ML-r2SCAN with spin–orbit coupling predicts that C12Hf4O2Sr10 [No. 14] has a conduction-band spin-splitting coefficient α of 0.0000 eV Å.